Estimated by a model fitted to DFT

formula & theory & remark & work of separation [J/m²] \\
\hline
Tm (0001) (P6$_3$/mmc) on top of Ti (0001) (P6$_3$/mmc) & estimated r2SCAN+rVV10 & - & 3.22 \\
Fd-3m Ge(110) on P4/nmm PrOBr(001) & estimated r2SCAN+rVV10 & - & 0.25 \\
Fm-3m Rh(111) on P63/mcm Sc5Si3(0001) & estimated r2SCAN+rVV10 & - & 4.32 \\
Fm-3m Pt(100) on Pmc21 InGaN2(110) [wurtzite (10-10)] & estimated r2SCAN+rVV10 & this method failed a lab check: work of separation & 2.81 \\
Sr (001)/Al-terminated LiAlO$_2$ (101) (γ-LiAlO2 type) & estimated r2SCAN+rVV10 & this method failed a lab check: a work of adhesion's change between two substrates & 1.63 \\
Ce (111)/Al-terminated AlB$_2$ (0001) (aluminium diboride type) & estimated r2SCAN+rVV10 & this method has passed no lab check, and failed one on pairs that react & 2.4 \\
LaGa$_2$ (0001) (P6/mmm) on top of NdZn (110) (Pm$\bar{3}$m) & estimated r2SCAN+rVV10 & - & 2.35 \\
Al (111) (Fm$\bar{3}$m) on top of LaPd$_3$ (111) (Pm$\bar{3}$m) & estimated r2SCAN+rVV10 & - & 2.55 \\
ZrS (001) (P4/nmm) on top of Cu$_2$HgGeS$_4$ (001) (I$\bar{4}$2m) & estimated r2SCAN+rVV10 & this method failed a lab check: work of separation & 0.5 \\
Si (100) (Fd$\bar{3}$m) on top of CeO$_2$ (111) (Fm$\bar{3}$m) & estimated r2SCAN+rVV10 & - & 1.87 \\
Fm-3m Cs2PtCl6(111) on R-3 MgPSe3(0001) & estimated r2SCAN+rVV10 & - & 0.21 \\
LaRh (010) (Cmcm) on top of WC (10$\bar{1}$0) (P$\bar{6}$m2) & estimated r2SCAN+rVV10 & - & 3.3 \\
Al (100) (Fm$\bar{3}$m) on top of CuPN$_2$ (101) (I$\bar{4}$2d) & estimated r2SCAN+rVV10 & this method failed a lab check: work of separation & 2.74 \\
Al (111) (Fm$\bar{3}$m) on top of LaNbO$_4$ (110) (C2/c) & estimated r2SCAN+rVV10 & this method failed a lab check: work of separation & 0.83 \\
Fm-3m LiF(100) on P63/mmc MnTe(10-12) & estimated r2SCAN+rVV10 & - & 0.3 \\
Ru (0001)/Ni$_2$Si (100) (Co2Si type) & estimated r2SCAN+rVV10 & this method has passed no lab check, and failed one on pairs that react & 4.38 \\